Estimated by a model fitted to DFT

When the Ag_Si–Au_Si complex in diamond cubic Si is calculated with ML-estimated HSE06, the association energy ((Ag_Si-Au_Si)⁺¹ from Ag_Si⁰ + Au_Si⁺¹, energy released on pairing) is 1.63 eV.